A fitted model's guesses for real and hypothetical materials (not simulated directly):

Calculations on amorphous SiO₂/HfO₂ with a mixed-oxide dipole layer (75% Te, 25% Sm) with ML-r2SCAN meta-GGA (remark: a learned potential made the glass; this method failed a lab check; the HfO2 is largely crystalline) yield a threshold voltage shift of -0.70 V.

With ML-r2SCAN meta-GGA, we obtain for Ga₄Al₅BiSb₆S₂ (space group P1) an estimated VBM–CBM gap of 0.8 eV.

Calculations on the (010) surface of BaSr3Si2 (space group Pmc21) (from the bulk band edges) with ML-r2SCAN meta-GGA yield a valence band maximum below the vacuum level of 2.4 eV.

Calculations on the HfSiO₄/crystalline Ti₃AlN₄ interface with ML-r2SCAN meta-GGA (remark: a learned potential made the glass) yield an unrelaxed interfacial separation energy per unit area of 1.2 J m⁻².

With ML-r2SCAN+rVV10, we obtain for cubic BP(110) covered by orthorhombic CoB(110) (remark: this method failed a lab check) an interface separation energy of 3.1 J m⁻².

Calculations on the Sr₀.₅Ca₀.₅TiO₃/LaScO₃ heterojunction grown on Ba₀.₅Pb₀.₅Sn₀.₅Ti₀.₅O₃(001) with an ML model of a dielectric-dependent hybrid with spin–orbit coupling (remark: this method failed a lab check) yield a valence band offset E_v(Sr₀.₅Ca₀.₅TiO₃) − E_v(LaScO₃) of 0.3 eV.

Calculations on La₂₀NiAu₇C₈ (space group P6̄m2) with ML-r2SCAN meta-GGA yield an estimated VBM–CBM gap of 0.0 eV.

With ML-r2SCAN+rVV10, we obtain for a-Zn₀.₄₅In₀.₂₂Ge₀.₂₁Hf₀.₁₂O₁.₄₄ (remark: a learned potential made the glass) a ρ of 6.2 g/cm3.

With ML-r2SCAN and r2SCAN+rVV10, we obtain for Ag₂TeSeO₂ (space group Cc) a high-frequency relative permittivity of 6.5.

With ML-r2SCAN with HSE06 band edges, we obtain for antisite lithium on the tantalum sublattice in Li₈TaNb₇O₂₄ (space group R3) (under the most favorable growth conditions for the defect) (remark: further charges may be stable) a formation energy (E_F = E_g/2) of 3.6 eV.

With ML-r2SCAN meta-GGA, we obtain for InPu2F8 (space group Cm) a shear modulus of 25 GPa.

Calculations on HfNbCoGe₂ (space group C2/m) with ML-r2SCAN meta-GGA yield a shear modulus of 88 GPa.

Calculations on PrSbSe3 (space group P2/m) with ML-r2SCAN+rVV10 yield a heat of formation of -1.2 eV per atom.

Calculations on a-Sn₀.₅Ga₀.₃₂In₀.₁₈O₁.₇₅ with ML-r2SCAN+rVV10 (remark: a learned potential made the glass) yield a formation energy E_f of -1.8 eV per atom.

Calculations on Hf₁₂MgPbGe₄Mn₆ (space group P3) with ML-r2SCAN meta-GGA yield a heat of formation of -0.3 eV per atom.

Calculations on amorphous Si90W10 oxide with ML-r2SCAN+rVV10 (remark: a learned potential made the glass) yield a ρ of 2.7 g/cm3.